Estimates, from a fitted model

For each compound: ML-estimated Young's modulus [GPa]; ML-estimated volume per atom [Å³/atom]; ML-estimated formation enthalpy [eV atom⁻¹]
Ga<sub>2</sub>Mn<sub>2</sub>S 105 16.01 -0.46
O<sub>7</sub>VYb<sub>3</sub> 173 12.68 -3.43
Bi<sub>2</sub>Ni (I4/mcm) 58 23.1 -0.02
CeHo2TaO7 199 13.54 -3.73
Nb<sub>6.54</sub>Fe<sub>6.46</sub> 215 14.41 -0.09
YGa<sub>1.3</sub>P<sub>0.7</sub> 131 20.1 -0.98
SnTi 137 20.3 -0.43
MgRu2 162 15.29 -0.01
Nb<sub>0.162</sub>Ta<sub>0.378</sub>Fe<sub>0.3</sub>Al<sub>0.16</sub> 251 15.22 -0.24
CdCoPr<sub>4</sub> 48.4 28.2 -0.22
Cr<sub>0.5</sub>Ho<sub>0.5</sub>Cl<sub>3</sub> 28.2 25.5 -1.96
Nd3Co2B2Rh3 111 16.17 -0.56
GeNb<sub>2</sub>S<sub>7</sub>SeZr 75 21.0 -1.11
La<sub>0.4</sub>Ho<sub>2.6</sub>NbS<sub>7</sub> 100 20.7 -1.93
Lu<sub>2</sub>S<sub>7</sub>Ti<sub>2</sub> 88 20.3 -1.80
Ni4Sb6.36Sn5.64 (Im-3) 115 22.7 -0.23
Nb<sub>6.62</sub>Co<sub>6.38</sub> 234 14.14 -0.18
Hf<sub>0.38</sub>Nb<sub>0.62</sub>B<sub>2</sub> 541 9.20 -0.87
Sn<sub>3</sub>V<sub>5</sub> 152 16.74 -0.18
AgAlSe<sub>3</sub>Zn 59 23.6 -0.77
Ti<sub>3</sub>Si<sub>0.7</sub>Ge<sub>0.3</sub>C<sub>2</sub> 325 12.06 -0.90
C<sub>3</sub>Mn<sub>2</sub>N<sub>2</sub>Zr<sub>3</sub> 287 11.40 -0.97
BSnV<sub>2</sub> 214 13.56 -0.39
C<sub>2</sub>CoZr<sub>2</sub> 268 12.94 -0.74